Estimates, from a fitted model

ML-estimated atomic volume Ω [Å³/atom]
CdTlSeS5Cl | 25
cadmium copper fluoride Cd2CuF6 [Cmce] | 12.9
potassium samarium osmium oxide KSm2OsO6 | 14.2
gadolinium ruthenium antimonide GdRu4Sb12 | 23
BaLiPS4 | 24
FeH4C6S2NCl4 | 16.1
DyFeSi2O7 | 11.5
Al6Hg3Sm2Ge3N14 | 12.6
Tm3Ga4Ni4 intermetallic | 16.5
Al3MnO8Zn | 10.0
CuKSrAsO5 [P212121] | 14.5
potassium lutetium oxide KLuO2 | 15.3
AlSn0.03Ge0.97Te3 | 30
Re0.98Zr0.02Te4Cl6 | 30
CoFeSi3SbO7 | 14.1
sodium technetium fluoride Na2TcF6 | 13.3